Surrogate-model predictions

diamond cubic Si, Pt in place of one Si atom beside a Cd atom occupying a Si site by surrogate HSE06 => energy released by the reaction Cd_Si(0) + Pt_Si(+1) → Cd_Si–Pt_Si(+1) 1.44 eV
monoclinic ZrO2 [P21/c], Li in place of one Zr atom beside substitutional La on the Zr sublattice by ML-estimated HSE06 => neutral-state association energy 1.47 eV
bixbyite In2O3, nearest-neighbor pair of the O vacancy and Ga substituting for O by ML-predicted HSE06 => binding energy when E_F lies at the host's own trapped hole's level -2.12 eV
zinc-blende SiGe [F-43m], single N interstitial adjacent to F at an interstitial site, an ordered alloy by ML-estimated HSE06 => stabilization energy of the pair in F_i(-1) + N_i(-1) → F_i–N_i(-2) 0.15 eV
anatase TiO2, N on the O sublattice adjacent to a single Li interstitial by surrogate HSE06 => neutral complex dissociation energy 2.06 eV
zinc-blende AsGa [F-43m], pair made of a Be substitutional on Ga and a vanadium interstitial by estimated HSE06 => binding energy (positive if they attract) (Be_Ga(-1) + vanadium_i(+2) → Be_Ga–vanadium_i(+1)) 0.85 eV
w-AlN, Ag replacing an Al atom paired with Sc substituting for Al by estimated HSE06 => binding energy, neutral complex from neutral partners 0.15 eV
monoclinic HfO2, Ti on Hf's site next to interstitial Co by ML-HSE06 => binding energy of the -2 complex 0.42 eV